crystal; functional; remark; static dielectric constant
SiAlOxNy glass (Si:Al = 78:22, O:N = 80:20); ML-r2SCAN; a learned potential made the glass; 5.41
amorphous Ir67Ti18Hf15 oxide; ML-r2SCAN; a learned potential made the glass; 17.1